Estimates, from a fitted model

Columns: ML-estimated formation enthalpy [eV/at.]; ML-estimated highest phonon frequency [cm-1]; ML-estimated melting point [kelvin]
magnesium metaphosphate | -2.73 1255 1300
ruthenium silicide (Ru3Si) | -0.27 310 2000
potassium nickel fluoride (K3Ni6F19) | -2.29 561 1000
Mn2Ge3O8 | -2.04 753 1700
Li-Sn compound Li2Sn | -0.39 375 980
cesium potassium lanthanum chloride (Cs2KLaCl6) | -2.47 260 1100
chromium strontium oxide (CrSr2O5) | -2.67 938 1500
NaAlH2RuO5 | -1.84 1963 1100